{"formula": "H3KN2OPt", "sg": "Pbca", "xc": "ML-r2SCAN+rVV10", "G-modulus [GPa]": 13}
{"formula": "Hf3Ag5Sn3Au5", "sg": "P1", "xc": "ML-r2SCAN", "G-modulus [GPa]": 35}
{"formula": "BaMgZnSi2", "sg": "I-4m2", "xc": "ML-r2SCAN", "G-modulus [GPa]": 45}
{"formula": "ZnSiAs2", "sg": "Pna21", "xc": "ML-r2SCAN", "G-modulus [GPa]": 48}